Rough figures, taken from calculations and perturbed at random

## 3C-SiC, cobalt interstitial migration, charge state 0, unpaired electrons: 1
approximate r2SCAN results
migration barrier for 3D percolation: 2.49 eV

## wurtzite BeO, nickel interstitial migration, charge state 0
approximate r2SCAN results
migration energy for two-dimensional diffusion in the (0 0 1) plane: 0.19 eV